Ta<sub>2</sub>Fe<sub>2</sub>SnTe [P-4m2, #115] by ML-r2SCAN and r2SCAN+rVV10 → optical dielectric constant 20
Bi<sub>2</sub>Te<sub>3</sub> monolayer/Ir(111) by ML-r2SCAN+rVV10 → unrelaxed work of separation W<sub>sep</sub> 1.6 J/m²